Machine-learning estimates (not simulated directly)

ML-r2SCAN meta-GGA run on YCo3Ge6Ru6Pt4 (R-3m) finished: Drude plasma frequency = 2.53 eV
ML-r2SCAN meta-GGA run on Co3SnC (Pm-3m) finished: Drude plasma frequency = 3.05 eV
ML-r2SCAN meta-GGA run on SeFe4In (F-43m) finished: Drude plasma frequency = 3.18 eV
ML-r2SCAN+rVV10 run on Co6Sn9As10S6 (P21/m) finished: Drude plasma frequency = 1.63 eV